About these data: all values are estimated by a machine-learned model of the named method and are neither calculated nor measured. Some random noise has been added.

In this work, the relaxed adhesion energy (work per area to split the interface, minimized over which surface keeps the impurity) for the Ir(111)/CeO2(111) (fluorite structure) stack with 0.62 ML of C between the layers (remark: this method failed a lab check: a work of adhesion's change between two substrates) at the ML-estimated r2SCAN+rVV10 level is 1.6 J/m².
Here the interfacial work of separation for HfO2(101) (tetragonal zirconia structure) coated with TiN(001), with F at an areal density of 4.5 nm^-2 at the boundary (remark: not checked against measurements) is given by ML-estimated r2SCAN as 1.3 J/m².
For a system consisting of Nb(110) on HfSi(210) (FeB structure) with H at 1/2 monolayer coverage trapped beneath the film (remark: this method has passed no lab check, and failed one on pairs that react), the ML-estimated r2SCAN+rVV10 film-substrate work of separation (including relaxation, with the impurity remaining on the surface where it is more stable) is 3.2 J/m2.
We consider the Nb(110)/La2O3(0001) (A-type sesquioxide structure) boundary decorated with 12.8 atoms/nm² of Cl (remark: not checked against measurements), for which the ML-estimated r2SCAN relaxed work of separation (cost per unit area of detaching the film, with the impurity on the more favourable face) is 0.9 J/m².
Result for a layer of Mo(110) on a substrate of C-ended ζ-Fe2N-type W2C(110) with an amount of O equivalent to 0.25 ML sandwiched between them (remark: this method has passed no lab check, and failed one on pairs that react), ML-estimated r2SCAN+rVV10 level, film-substrate work of separation (including relaxation, with the impurity remaining on the surface where it is more stable): about 2.9 J/m2.
The relaxed interfacial work of separation obtained with ML-estimated r2SCAN for Sn(100) on Fe2P-type Pd2Si(10-11) with 7.0e14 atoms/cm² of Cl trapped beneath the film (remark: not checked against measurements) is 0.42 J/m2.
Result for the Nb(110)/anti-CdI2-type Ta2C(01-11) stack with a sheet density of 9.2e14 Mn atoms per cm² between the layers (remark: not checked against measurements), ML-estimated r2SCAN level, work of adhesion (energy per area to part the interface into relaxed surfaces, leaving the impurity where the energy is lower): 4.5 J/m².
According to ML-estimated r2SCAN, the relaxed adhesion energy (work per area to split the interface, minimized over which surface keeps the impurity) for Co(0001) in contact with In2O3(01-12) (corundum structure) across an interface containing 4.7e14 atoms/cm² of S (remark: not checked against measurements) equals 0.1 J/m².
